# Learned estimates of DFT results for materials that may not exist (not calculations)

Task: estimate the ML-r2SCAN0 result for La4NbGa3O13 in R-3, No. 148.
Answer: high-frequency dielectric constant 4.2

Q: What does ML-r2SCAN and r2SCAN+rVV10 give for Pb5Bi2Se8 in P-3m1, No. 164?
A: The high-frequency dielectric constant is 17.

Q: What does ML-r2SCANh give for Cs2HPO3 in Pnma?
A: The high-frequency dielectric constant is 2.5.

Q: What does ML-HSE06 give for Sm2NBr3 in Pbcn, No. 60?
A: The high-frequency dielectric constant is 4.3.

Task: estimate the ML-r²SCAN result for In3SiAs3PS12 in P2/c, No. 13.
Answer: electronic part of the relative permittivity at the r²SCAN level 6.0

Task: estimate the ML-r²SCAN result for TiVRhIn in F-43m, No. 216.
Answer: high-frequency dielectric constant 24

Q: What does ML-r2SCANh give for Zr3(CN2)F10 in C2/m, No. 12?
A: The high-frequency dielectric constant is 2.5.

Q: What does ML-r2SCAN and r2SCAN+rVV10 give for LaAgSe2 in P212121, No. 19?
A: The high-frequency dielectric constant is 8.0.